ML estimates

Calculations on ScMgCu in P4/nmm with ML-r2SCAN yield a cohesive energy E_c of 3.3 eV/atom.
With ML-r2SCAN, we obtain for Ra3In2MoO9 in P-3m1 a cohesive energy E_c of 5.2 eV/atom.
With ML-r²SCAN+rVV10, we obtain for NaPb2O2 in I4/mmm a cohesive energy E_c of 3.7 eV/atom.
Calculations on ScAlGa2Fe2Bi2O12 in P4/nmm with ML-r2SCAN yield a cohesive energy E_c of 5.2 eV/atom.
Calculations on Mg6Mn4Si3Ge3 in P2/m with ML-r2SCAN yield a cohesive energy E_c of 3.3 eV/atom.
With ML-r2SCAN, we obtain for Ag3BSe4 in Pmn2_1 a cohesive energy E_c of 3.2 eV/atom.
With ML-r2SCAN, we obtain for LaAl7 in C2/m a cohesive energy E_c of 3.8 eV/atom.
Calculations on Mn2HgBiW2 in C2/m with ML-r2SCAN yield a cohesive energy E_c of 4.0 eV/atom.
With ML-r2SCAN, we obtain for Ti8GaGe3As2Ru3 in R3m a cohesive energy E_c of 5.2 eV/atom.
Calculations on Y2TeB2 in Cmmm with ML-r2SCAN yield a cohesive energy E_c of 5.5 eV/atom.
With ML-r2SCAN, we obtain for La2MnSi2 in P6/mmm a cohesive energy E_c of 4.8 eV/atom.
With ML-r2SCAN, we obtain for YPd in Pnma a cohesive energy E_c of 5.1 eV/atom.
With ML-r2SCAN, we obtain for Sc3Ge3Rh2 in P1 a cohesive energy E_c of 5.3 eV/atom.
With ML-r2SCAN, we obtain for TiPb2O6 in Pbcn a cohesive energy E_c of 4.7 eV/atom.
Calculations on Sc9Fe12Pt8N6 in P312 with ML-r2SCAN yield a cohesive energy E_c of 5.6 eV/atom.
With ML-r2SCAN, we obtain for ZnPtTaO6 in P4_2nm a cohesive energy E_c of 5.2 eV/atom.
With ML-r2SCAN, we obtain for La4Sc3AlO12 in P-1 a cohesive energy E_c of 7.0 eV/atom.
With ML-r2SCAN, we obtain for Co6Si6Ru9W in P6/mmm a cohesive energy E_c of 5.8 eV/atom.
Calculations on BaPtZnSi2 in I-4m2 with ML-r2SCAN yield a cohesive energy E_c of 4.3 eV/atom.
With ML-r2SCAN, we obtain for K2ZnSi in Cmcm a cohesive energy E_c of 2.0 eV/atom.
Calculations on SrMgSi3 in Cmcm with ML-r2SCAN yield a cohesive energy E_c of 3.7 eV/atom.
Calculations on Ga6SiP in Pm-3 with ML-r2SCAN yield a cohesive energy E_c of 3.1 eV/atom.
Calculations on Ca2NbBr in P2_1/m with ML-r²SCAN+rVV10 yield a cohesive energy E_c of 3.9 eV/atom.
Calculations on TiRhPdGa in F-43m with ML-r2SCAN yield a cohesive energy E_c of 5.0 eV/atom.
With ML-r2SCAN, we obtain for SrRhCoIn2 in P4/nmm a cohesive energy E_c of 3.6 eV/atom.
Calculations on Sr6GeBi in P4/nmm with ML-r2SCAN yield a cohesive energy E_c of 2.6 eV/atom.
Calculations on Lu2Ga3Ge in Pmm2 with ML-r2SCAN yield a cohesive energy E_c of 4.2 eV/atom.
Calculations on C14H11ClI2OMo in C2/m with ML-r²SCAN+rVV10 yield a cohesive energy E_c of 5.0 eV/atom.
Calculations on LuCo3Cu2 in R3m with ML-r2SCAN yield a cohesive energy E_c of 4.5 eV/atom.
Calculations on AlCr4Te4 in I4/m with ML-r2SCAN yield a cohesive energy E_c of 3.2 eV/atom.
Calculations on Ga4SnAs2Te in I-42m with ML-r2SCAN yield a cohesive energy E_c of 3.1 eV/atom.
With ML-r2SCAN, we obtain for LaAu3In2 in P6_3/mmc a cohesive energy E_c of 3.8 eV/atom.